# ML estimates for materials that may not exist (not simulated directly)

When SrHfN₂ in P4/nmm, No. 129 is calculated with ML-HSE06 hybrid DFT, the electronic permittivity is 5.67.
When C12H11IO in P-1 is calculated with ML-r2SCAN+U and HSE06, the electronic permittivity is 3.10.
When Nd2Sm3Cr5Cl5O20 in P1 is calculated with ML-r2SCAN meta-GGA, the electronic permittivity is 4.03.
We ran ML-HSE06 hybrid DFT on BaPbCr₂O₅ in C2/m, No. 12 and found that its electronic permittivity is 4.80.